ML estimates for materials that may not exist

γ-KNO3(11-20) deposited on cubic Ge(110)
functional: ML-r2SCAN+rVV10 with HSE06 band edges
valence band discontinuity ΔE_v (positive if higher in KNO3): -4.4 eV

F-43m CdSe(110) on Pca21 ZrO2(100), fit 3
functional: ML-r2SCAN+rVV10 with HSE06 band edges
valence band discontinuity ΔE_v (positive if higher in CdSe): 2.4 eV